HgAl16Sn7O32 (Pm) by ML-HSE => predicted band gap 2.88 eV
Tl4Au6Se5 (P-62c) by ML-G0W0 with spin-orbit coupling => predicted band gap 1.54 eV